tetragonal Bi2YO6 (space group I4/mmm, No. 139), (001) slab by ML-r2SCAN+rVV10 → surface energy γ 0.81 J/m2
rhombohedral TiScCN (space group R3m, No. 160), (11-20) slab by ML-r²SCAN → surface energy γ 2.30 J/m2
monoclinic Rh8Pt8Mn2Y3Ba3 (space group C2/m, No. 12), (100) slab by ML-r²SCAN → surface energy γ 1.24 J/m2
tetragonal Ba16PbMg7Be8Si32 (space group P-4, No. 81), (110) slab by ML-r²SCAN → surface energy γ 0.78 J/m2